{"compound": "cubic strontium tantalum nitride (SrTaN3)", "space_group": "#221", "method": "ML-DFT (r2SCAN)", "Drude plasma energy ħΩ_p [eV]": 4.2}
{"compound": "Pm-3m TlBr(110) on C2/c Bi2Se3O10(110)", "method": "ML-r²SCAN+rVV10", "remark": "this method failed a lab check", "W_sep [J m-2]": 0.3}
{"compound": "a-Si28Sb7Se65", "method": "ML-r²SCAN with HSE06's shift", "remark": "a learned potential made the glass; this method failed a lab check", "estimated optical band gap Eg from the Tauc plot [eV]": 2.2}
{"compound": "tetragonal Co3Ga4 intermetallic", "space_group": "#139", "method": "ML-DFT (r2SCAN)", "estimated bandgap [eV]": 0.0}